Rough figures, taken from calculations and perturbed at random

Q: What does approximate HSE06 give for a pair made of F substituting for O and the O self-interstitial in o-hafnium(IV) oxide [Pca21] (remark: the host may rearrange around F_O–O_i(0))?
A: The binding energy (energy released on pairing) for neutral defects is 4.21 eV.